ML-r²SCAN gives B<sub>12</sub>KP<sub>3</sub>Zn (space group P4/nmm, No. 129) (temperature: 300 K) a phonon frequency at which cumulative κ<sub>lat</sub> reaches 90% of the total of 411 cm-1.
ML-r²SCAN gives FeSb3Te3AsOs4 (space group P21/c) (at 300 K) a phonon frequency at which cumulative κ<sub>lat</sub> reaches 90% of the total of 126 cm-1.
ML-r²SCAN gives O<sub>4</sub>SnTi (space group P2<sub>1</sub>/c, No. 14) (temperature: 300 K) a phonon frequency at which cumulative κ<sub>lat</sub> reaches 90% of the total of 253 cm-1.
ML-r²SCAN gives ClEuHO (space group P6<sub>3</sub>mc, No. 186) (temperature: 300 K) a phonon frequency at which cumulative κ<sub>lat</sub> reaches 90% of the total of 93 cm-1.
ML-r2SCAN+U gives CuO<sub>10</sub>W<sub>2</sub>Zn<sub>4</sub> (space group P-1, No. 2) (temperature: 300 K) a phonon frequency at which cumulative κ<sub>lat</sub> reaches 90% of the total of 211 cm-1.
ML-r²SCAN predicts that CoNb2O6 (space group Cc) (at 300 K) has a phonon frequency at which cumulative κ<sub>lat</sub> reaches 90% of the total of 200 cm-1.
ML-r2SCAN+rVV10 gives Cd<sub>5</sub>Hg<sub>4</sub>S<sub>5</sub>Se<sub>4</sub> (space group C222, No. 21) (temperature: 300 K) a phonon frequency at which cumulative κ<sub>lat</sub> reaches 90% of the total of 96 cm-1.
ML-r2SCAN+U predicts that Fe<sub>2</sub>O<sub>12</sub>Pb<sub>3</sub>Sn<sub>3</sub> (space group Cmcm, No. 63) (temperature: 300 K) has a phonon frequency at which cumulative κ<sub>lat</sub> reaches 90% of the total of 270 cm-1.
ML-r2SCAN+rVV10 gives InK<sub>3</sub>Te<sub>3</sub> (space group P2, No. 3) (temperature: 300 K) a phonon frequency at which cumulative κ<sub>lat</sub> reaches 90% of the total of 60.1 cm-1.
ML-r²SCAN predicts that AlO<sub>6</sub>WY (space group P-31c, No. 163) (temperature: 300 K) has a phonon frequency at which cumulative κ<sub>lat</sub> reaches 90% of the total of 180 cm-1.
ML-r²SCAN gives MgP<sub>2</sub> (space group Pna2<sub>1</sub>, No. 33) (temperature: 300 K) a phonon frequency at which cumulative κ<sub>lat</sub> reaches 90% of the total of 133 cm-1.
ML-r²SCAN predicts that CaO<sub>7</sub>Rb<sub>2</sub>V<sub>2</sub> (space group Pca2<sub>1</sub>, No. 29) (temperature: 300 K) has a phonon frequency at which cumulative κ<sub>lat</sub> reaches 90% of the total of 407 cm-1.